These calculated values have been blurred a little, so none is exact

4H-SiC, chlorine–hydrogen complex (Cl$_{C}$–H$_{i}$)
functional: approximate HSE
binding energy E$_b$ (isolated defects minus complex) for Cl$_{C}$ (q = +1) + H$_{i}$ (q = -1) ⇌ (Cl$_{C}$-H$_{i}$) (q = 0): 2.04 eV

zinc-blende SiGe in F$\bar{4}$3m, No. 216, boron–vacancy complex (B$_{Ge}$–V$_{Si}$), ordered alloy
functional: approximate HSE
binding energy E$_b$ (isolated defects minus complex) for B$_{Ge}$ (q = -1) + V$_{Si}$ (q = -1) ⇌ (B$_{Ge}$-V$_{Si}$) (q = -2): -0.88 eV

m-ZrO$_2$, aluminum–hydrogen complex (Al$_{Zr}$–H$_{i}$)
functional: approximate HSE
binding energy E$_b$ (isolated defects minus complex) for Al$_{Zr}$ (q = -1) + H$_{i}$ (q = -1) ⇌ (Al$_{Zr}$-H$_{i}$) (q = -2): -0.01 eV

α-quartz SiO$_2$, carbon–hydrogen complex (C$_{O}$–H$_{i}$)
functional: approximate HSE
binding energy E$_b$ (isolated defects minus complex) for C$_{O}$ (q = 0) + H$_{i}$ (q = +1) ⇌ (C$_{O}$-H$_{i}$) (q = +1): 1.21 eV

α-Al2O3 in R-3c, N on O's site next to Zr on Al's site
functional: approximate HSE
binding energy E$_b$ (isolated defects minus complex) for N$_{O}$ (q = -1) + Zr$_{Al}$ (q = +1) ⇌ (N$_{O}$-Zr$_{Al}$) (q = 0): 0.79 eV

wurtzite AlN, boron–oxygen complex (B$_{Al}$–O$_{N}$)
functional: approximate HSE
binding energy E$_b$ (isolated defects minus complex) for B$_{Al}$ (q = 0) + O$_{N}$ (q = +1) ⇌ (B$_{Al}$-O$_{N}$) (q = +1): 0.63 eV

monoclinic HfZrO$_4$ in Pc, No. 7, carbon–lanthanum complex (C$_{O}$–La$_{Zr}$), ordered alloy
functional: approximate HSE
binding energy E$_b$ (isolated defects minus complex) for C$_{O}$ (q = -2) + La$_{Zr}$ (q = -1) ⇌ (C$_{O}$-La$_{Zr}$) (q = -3): -0.58 eV

monoclinic HfO2 in P21/c, La on Hf's site next to interstitial H
functional: approximate HSE
binding energy E$_b$ (isolated defects minus complex) for neutral defects: 4.25 eV